These calculated values have been blurred a little, so none is exact.

For the Em in the (0 0 1) plane of Zr migration by the vacancy mechanism in La2O3 (P-3m1, hexagonal, on La's site, paired with a vacancy of La, charge -2), approximate DFT-r2SCAN yields 1.28 eV.
Entry for interstitial manganese (Mn_{i}) diffusion in rutile SnO2 (2+ charge state, unpaired electrons: 5): approximate DFT-HSE06 energy barrier for migration along [0 0 1] = 0.22 eV.
At the approximate DFT-HSE06 level, the E_mig for 3D diffusion for interstitial manganese (Mn_{i}) diffusion in zincblende ZnSe (2+ charge state, unpaired electrons: 5) is 0.9 eV.
For reference, the approximate DFT-r2SCAN E_mig for 3D diffusion for interstitial phosphorus (P_{i}) diffusion in cuprite Cu2O (1+ charge state) (remark: At the highest saddle the closed shell isn't the lowest electronic state) is 1.3 eV.
The entry for vacancy-mediated boron diffusion on the aluminum sublattice in wurtzite AlN (3- charge state) records the approximate DFT-r2SCAN Em in the (0 0 1) plane as about 2.0 eV.
In the approximate DFT-r2SCAN description of interstitial calcium (Ca_{i}) diffusion in bixbyite Y2O3 (2+ charge state), the E_mig for 3D diffusion is 1.57 eV.
According to approximate DFT-r2SCAN, the E_mig for 3D diffusion for interstitial hydrogen (H_{i}) diffusion in rocksalt TiN equals 0.5 eV.
Approximate DFT-HSE06 predicts the E_mig for 3D diffusion for vacancy-mediated beryllium diffusion on the zinc sublattice in zincblende ZnS (2- charge state) to be 1.46 eV.
The predicted E_mig for 3D diffusion for Ga migration by the vacancy mechanism in Co (P63/mmc, hcp, on Co's site, paired with a vacancy of Co), using approximate DFT-r2SCAN, is 1.45 eV.
System: W migration by the interstitial mechanism in AlAs (F-43m, zinc-blende, charge 0) (remark: At the highest saddle the closed shell isn't the lowest electronic state; If the spin changes on the way, to 2 unpaired electrons, the barrier in r2SCAN could be as low as 2.65 eV); functional: approximate DFT-r2SCAN; E_mig for 3D diffusion: 2.83 eV.
We consider interstitial tin (Sn_{i}) diffusion in bulk 2H-WS2 (2+ charge state) (remark: r2SCAN's barrier changed by -0.31 eV from the smaller supercell to the larger, so it may not be converged in the cell's size), for which the approximate DFT-HSE06 Em in the (0 0 1) plane is about 1.2 eV.
This section concerns interstitial chromium (Cr_{i}) diffusion in zincblende GaP (1+ charge state, unpaired electrons: 5), whose E_mig for 3D diffusion in approximate DFT-HSE06 is 0.60 eV.
Note that the approximate DFT-r2SCAN Em in the (-1 0 2) plane for interstitial indium (In_{i}) diffusion in monoclinic ZrO2 (3+ charge state) is 2.10 eV.
Approximate DFT-r2SCAN | interstitial fluorine (F_{i}) diffusion in zincblende BN (1- charge state) (remark: r2SCAN's barrier changed by -0.42 eV from the smaller supercell to the larger, so it may not be converged in the cell's size) | E_mig for 3D diffusion | 0.95 eV
We report the approximate DFT-HSE06 E_mig for 3D diffusion for interstitial tin (Sn_{i}) diffusion in diamond-cubic Si (neutral charge state) (remark: In r2SCAN a form with the displaced host atom further from the guest, or the host further rearranged, lies up to 0.1 eV below the lowest compact form) as about 0.79 eV.
Approximate DFT-r2SCAN E_mig for 3D diffusion for Ca migration by the interstitial mechanism in GaAs (F-43m, zinc-blende, charge +2): 1.8 eV.
The E_mig for 3D diffusion obtained with approximate DFT-HSE06 for vacancy-mediated chlorine diffusion on the sulfur sublattice in zincblende ZnS (1+ charge state) is about 2.8 eV.
In the case of vacancy-mediated sulfur diffusion on the oxygen sublattice in bixbyite In2O3 (2+ charge state), the E_mig for 3D diffusion from approximate DFT-HSE06 is about 2.07 eV.
